Surrogate-model predictions

1. c-Si, Ga at a Si site beside Be on the Si site: ML-HSE06 binding energy (Fermi level at the conduction band's bottom) -1.13 eV
2. 3C-SiC, Ni on the C sublattice paired with a single Y atom replacing Si at nearest-neighbour distance: ML-estimated HSE06 binding energy of the +2 complex 2.17 eV
3. β-Ga2O3, Na-on-Ga substitution as a nearest neighbour of In on the Ga sublattice: ML-predicted HSE06 pair binding energy at total charge -2 -0.01 eV
4. zinc-blende GaAs, nearest-neighbour pair of a single P atom replacing Ga and the Te-on-As substitution: ML-predicted HSE06 binding energy (positive if they attract) (P_Ga(0) + Te_As(+1) → P_Ga–Te_As(+1)) 0.62 eV
5. wurtzite AlN (P63mc), 1NN complex of an interstitial N atom with Cl substituting for N: ML-HSE06 (remark: shallow levels aren't counted) E_C − ε(+3/+2) 5.09 eV
6. B4 ZnO, interstitial Cl atom immediately neighbouring Ge occupying one Zn site: ML-HSE06 binding energy (positive if they attract) (Fermi level at the valence band's top) -1.07 eV
7. monoclinic ZrO2, Sn substituting for Zr paired with a Cu atom at an interstitial site: ML-predicted HSE06 (remark: shallow levels aren't counted) ε(+2/+1) referenced to the valence band edge 2.37 eV
8. c-In2O3, extra N atom between lattice sites in the first coordination shell of S occupying one O site: surrogate HSE06 binding energy (attraction positive) for S_O(0) + N_i(+1) → S_O–N_i(+1) 0.42 eV
9. anatase TiO2, substitutional Si on the O site with H at an interstitial site as its nearest neighbour: ML-HSE06 (remark: shallow levels aren't counted) transition level for +1/-1 relative to the VBM 3.13 eV
10. HfO2, Au in interstitial configuration carrying total charge +2, polar orthorhombic: ML-HSE06 migration energy 1.9 eV
11. cubic Y2O3, Mg_Y substitutional defect with an empty Y lattice site as its nearest neighbour: estimated HSE06 binding energy of the pair in charge state -2 0.65 eV
12. rutile SnO2, Li on Sn's site next to W on Sn's site: surrogate HSE06 complex binding energy, Li_Sn(-2) + W_Sn(+2) → Li_Sn–W_Sn(0) 2.51 eV
13. α-quartz SiO2, Al on the Si site next to Fe on the Si site: ML-estimated HSE06 binding energy (Fermi level at mid-gap) -1.15 eV
14. β-Si3N4 (P63/m), Mn substituting for Si and an interstitial Si atom on neighbouring sites: estimated HSE06 (remark: shallow levels aren't counted) ε(-2/-3) referenced to the valence band edge 5.45 eV
15. corundum (Al2O3), S occupying one O site with one Ge atom in place of a host Al atom as its nearest neighbour: ML-predicted HSE06 binding energy associated with Ge_Al(-1) + S_O(0) → Ge_Al–S_O(-1) 0.65 eV
16. HfZrO4 (Pc), interstitial Na paired with substitutional As on the O site at nearest-neighbour distance, an ordered alloy: estimated HSE06 association energy for As_O(+5) + Na_i(+1) → As_O–Na_i(+6) -0.38 eV